Learned estimates of DFT results for known or invented materials.

With ML-r2SCAN, we obtain for amorphous B66C10N10H14 (ρ = 2.025 g/cm³) (remark: a learned potential made the glass) a static dielectric constant ε_0 of 10.6.
With ML-r2SCAN, we obtain for amorphous P0.42Hf0.31Zr0.27O1.247N0.642 (remark: a learned potential made the glass) a static dielectric constant ε_0 of 14.9.